Estimated by a model fitted to DFT

surrogate HSE06 gives a substitutional Ca impurity at the In site adjacent to a substitutional Y impurity at the In site in cubic diindium trioxide a binding energy of the complex (EF at midgap, energy cost of separating the pair) of 0.01 eV.

ML-estimated HSE06 gives Fe on W's site next to interstitial Na in 2H-WSe2 (P63/mmc) a binding energy of the complex (neutral defects, energy cost of separating the pair) of 0.21 eV.

surrogate HSE06 gives N on O's site next to P on O's site in HfO2 (Pca21) a binding energy of the complex (neutral defects, energy cost of separating the pair) of 2.08 eV.

ML-HSE06 gives a substitutional Mn impurity at the Al site adjacent to H in an interstitial position in wurtzite aluminium nitride (No. 186) a binding energy of the complex (Mn_Al[-] + Hᵢ[+] → (Mn_Al–Hᵢ)[0], energy cost of separating the pair) of 1.31 eV.

ML-predicted HSE06 gives a substitutional Mg impurity at the Si site adjacent to a substitutional Ta impurity at the Si site in β-trisilicon tetranitride a binding energy of the complex (EF at midgap, energy cost of separating the pair) of 1.42 eV.

ML-estimated HSE06 predicts that Si on the C site adjacent to Li in an interstitial position in 4H-carborundum (No. 186) has a binding energy of the complex (Si_C[0] + Liᵢ[+] → (Si_C–Liᵢ)[+], energy cost of separating the pair) of 0.36 eV.

ML-estimated HSE06 gives a substitutional Ba impurity at the Ga site adjacent to Na in an interstitial position in α-gallium mononitride a binding energy of the complex (EF at the VBM, energy cost of separating the pair) of -0.19 eV.

ML-predicted HSE06 gives a substitutional Se impurity at the N site adjacent to a B vacancy defect in cubic boron nitride (No. 216) a binding energy of the complex (EF at the VBM, energy cost of separating the pair) of 3.28 eV.

surrogate HSE06 gives a substitutional S impurity at the O site adjacent to a substitutional Sn impurity at the Zn site in wurtzite zinc monoxide a binding energy of the complex (EF at midgap, energy cost of separating the pair) of -0.03 eV.

ML-HSE06 predicts that a substitutional S impurity at the As site adjacent to O in an interstitial position in CuAu-I ordered As₂GaIn (ordered alloy) has a binding energy of the complex (neutral defects, energy cost of separating the pair) of 0.26 eV.

surrogate HSE06 predicts that As at a substitutional site adjacent to Ge at a substitutional site in diamond cubic elemental silicon has a binding energy of the complex (As_Si[+] + Ge_Si[0] → (As_Si–Ge_Si)[+], energy cost of separating the pair) of -0.01 eV.

ML-predicted HSE06 predicts that a substitutional F impurity at the O site adjacent to a substitutional Zn impurity at the Cu site in cuprite (red copper oxide) has a binding energy of the complex (EF at the CBM, energy cost of separating the pair) of 0.52 eV.

ML-HSE06 predicts that a substitutional Sr impurity at the Si site adjacent to a substitutional Ti impurity at the Hf site in tetragonal hafnium(IV) silicate (No. 141) has a binding energy of the complex (Sr_Si[0] + Ti_Hf[0] → (Sr_Si–Ti_Hf)[0], energy cost of separating the pair) of 1.16 eV.

estimated HSE06 predicts that a substitutional Be impurity at the Ga site adjacent to a substitutional In impurity at the Ga site in zinc blende gallium monophosphide has a binding energy of the complex (EF at midgap, energy cost of separating the pair) of 0.05 eV.

estimated HSE06 predicts that a substitutional Sb impurity at the La site adjacent to a substitutional Sc impurity at the La site in A-type lanthanum sesquioxide has a binding energy of the complex (Sb_La[0] + Sc_La[0] → (Sb_La–Sc_La)[0], energy cost of separating the pair) of 0.24 eV.

ML-predicted HSE06 gives S on O's site next to Ti on Y's site in cubic Y2O3 (Ia-3) a binding energy of the complex (neutral defects, energy cost of separating the pair) of 0.8 eV.

surrogate HSE06 gives a substitutional Li impurity at the Sc site adjacent to Cr in an interstitial position in cubic scandium sesquioxide (No. 206) a binding energy of the complex (Li_Sc[-] + Crᵢ[3+] → (Li_Sc–Crᵢ)[2+], energy cost of separating the pair) of 2.18 eV.

ML-HSE06 predicts that Sb on Si's site next to interstitial F in zinc-blende SiGe (F-43m) (an ordered alloy) has a binding energy of the complex (Sb_Si[+] + Fᵢ[-] → (Sb_Si–Fᵢ)[0], energy cost of separating the pair) of 0.41 eV.

surrogate HSE06 gives a substitutional Fe impurity at the Al site adjacent to a substitutional Li impurity at the Al site in α-aluminum(III) oxide a binding energy of the complex (Fe_Al[-] + Li_Al[2-] → (Fe_Al–Li_Al)[3-], energy cost of separating the pair) of -0.83 eV.

estimated HSE06 gives a substitutional Li impurity at the Ga site adjacent to N in an interstitial position in monoclinic gallium sesquioxide a binding energy of the complex (neutral defects, energy cost of separating the pair) of 3.52 eV.

estimated HSE06 gives Ga at a substitutional site adjacent to Cr in an interstitial position in diamond (carbon) a binding energy of the complex (Ga_C[-] + Crᵢ[2+] → (Ga_C–Crᵢ)[+], energy cost of separating the pair) of 3.28 eV.

ML-predicted HSE06 gives Be on W's site next to Nb on W's site in 2H-WS2 (P63/mmc) a binding energy of the complex (Be_W[0] + Nb_W[-] + h⁺ → (Be_W–Nb_W)[0], energy cost of separating the pair) of 0.36 eV.

ML-estimated HSE06 gives a substitutional Al impurity at the Sn site adjacent to a substitutional As impurity at the O site in rutile tin(IV) oxide (No. 136) a binding energy of the complex (Al_Sn[-] + As_O[+] → (Al_Sn–As_O)[0], energy cost of separating the pair) of 1.17 eV.

ML-HSE06 gives a substitutional C impurity at the Zr site adjacent to a substitutional Mg impurity at the Zr site in monoclinic zirconium(IV) oxide (No. 14) a binding energy of the complex (C_Zr[4-] + Mg_Zr[2-] → (C_Zr–Mg_Zr)[6-], energy cost of separating the pair) of -0.93 eV.